Pt5Si (space group C2/m)
functional: ML-r²SCAN
formation enthalpy: -0.33 eV atom⁻¹

Ca4Bi2O(001) (I4/mmm) deposited on GeTe(11-20) (R3m)
functional: ML-r²SCAN+rVV10
remark: this method failed a lab check
ideal work of separation (W_sep): 0.57 J m⁻²

bcc molybdenum, dilute limit of As doping
functional: ML-r²SCAN
enthalpy of dissolution of the solute from its elemental form: 0.46 eV

Sc5Pt2As (space group I4/mcm), (001) surface
functional: ML-r²SCAN
vacuum work function: 3.90 eV

Cu2 In1 Mg4 (space group R-3m, #166)
functional: ML-r²SCAN
G-modulus: 25.6 GPa

P-4m2 InGaSb2(100) [zincblende (110)] on I4/mmm Y2BiO2(103), fit 4
functional: ML-r²SCAN+rVV10
remark: this method failed a lab check
ideal work of separation (W_sep): 0.68 J m⁻²

In19 Mg1 (space group P4/mmm, #123), (112)-oriented surface
functional: ML-RPBE
*HCOO adsorption energy ΔE from RPBE: -1.17 eV

P4/mmm NbIr(100) on Fm-3m MgO(100)
functional: ML-r²SCAN+rVV10 with HSE06 band edges
remark: this method failed a lab check
n-SBH: 2.58 eV